Output of a DFT surrogate for materials that may not exist.

At the ML-DFT-r2SCAN level, the (110) surface of I2MoH (I-4m2) shows a surface energy per unit area of 0.10 J/m2. At the ML-r2SCAN+rVV10 level, aluminum (001) on a titanium nitride (001) substrate (remark: this method failed a lab check) shows a work of separation W_sep of 1.39 J/m2. According to ML-DFT-r2SCAN, the (10-11) surface of Co5BiAs (R-3) has a surface energy per unit area of 0.78 J/m2. According to ML-r2SCAN+U, NiIn2O5 (Pnma) (absolute temperature 300 K) has a κL (isotopically pure) of 5.2 W/(m·K). According to ML-DFT-r2SCAN, an isolated W solute atom in La (I4/mmm) has a dissolution energy from the elemental solute of 1.88 eV. According to ML-DFT-r2SCAN, a zirconium contact to cadmium sulfide (0001) has an interfacial energy of -1.93 J/m2. At the ML-vdW-DF3-opt2 level, Cs3AgCu2Te2S (Cmcm) shows an estimated energy band gap of 1.46 eV. At the ML-DFT-r2SCAN level, La5Zr3As8 (Pnnm) shows an E_f of -1.56 eV atom⁻¹. According to ML-DFT-r2SCAN, amorphous Te48Y39La13 oxide (remark: a learned potential made the glass) has a static relative permittivity εr of 17.2. According to ML-DFT-HSE06, Y_Ba in Ba2MgAs2 (Cmc2_1) (remark: further charges may be stable) has a trap level Et − Ev (0/1+) of 1.48 eV. According to ML-DFT-HSE06, the (10-14) surface of Ga35VN36 (P3m1) (from the bulk band edges) has an ionisation energy of 5.64 eV. At the ML-r2SCAN+rVV10 with HSE06 band edges level, ML MoSi2N4 on a ruthenium dioxide (110) electrode (remark: this method failed a lab check) shows an n-type SBH of 1.49 eV. According to ML-DFT-HSE06, the (117) facet of NH4Al(BH4)4 (Fddd) (from the bulk band edges) has an ionisation energy of 8.55 eV. At the ML-r2SCAN+U level, the (100) facet of BaPbCr2O5 (Pnma) shows a surface energy per unit area of 0.84 J/m2. At the ML-r2SCAN with HSE06 band edges level, V_Dy in Rb3DySb2 (P-3m1) (remark: further charges may be stable; 4f levels left out) shows a trap level Et − Ev (1-/0) of 0.37 eV. At the ML-DFT-r2SCAN level, Au6In5 (I4/m) shows a shear modulus μ of 14.6 GPa. At the ML-r2SCAN+D3 level, non-crystalline GeSe (atomic ratio Ge:Se = 62:38) (remark: a learned potential made the glass) shows a formation energy of -0.05 eV atom⁻¹. According to an ML model of a dielectric-dependent hybrid + SOC, the interface of Ca0.5Sr0.5SnO3 with potassium tantalate, (001) orientation, at the in-plane lattice constant of KTaO3 (remark: this method failed a lab check) has a CBM of KTaO3 relative to Sr0.5Ca0.5SnO3 of -0.44 eV. At the ML model of a dielectric-dependent hybrid + SOC level, the interface of Pb0.5Ba0.5TiO3 with KNb0.5Ta0.5O3, (001) orientation, at the in-plane lattice constant of KNbO3 (remark: this method failed a lab check) shows a CBM of KTa0.5Nb0.5O3 relative to Ba0.5Pb0.5TiO3 of -0.14 eV. According to ML-HSEsol, SbAs3Au4S15 (P1) (remark: without LO-TO splitting) has a highest optical phonon frequency at Γ of 471 cm⁻¹. According to ML-r2SCAN+rVV10, non-crystalline PTeSe (atomic ratio P:Te:Se = 13:57:30) (remark: a learned potential made the glass) has a tensile modulus of 17.5 GPa. According to ML-DFT-r2SCAN, a-RuSc (atomic ratio Ru:Sc = 85:15) (remark: a learned potential made the glass; the modulus is about 15% above a fully relaxed glass's) has a tensile modulus of 143 GPa. According to ML-r2SCAN and r2SCAN+rVV10, Bi2Te3 (I41md) has an electronic part of the relative permittivity (εel) of 23.9. According to ML-r2SCAN with hybrid band edges, a Si0.9La0.1O1.95/indium phosphide gate stack (remark: a learned potential made the glass; this method failed a lab check) has a CBM of Si0.9La0.1O1.95 relative to InP of 4.26 eV.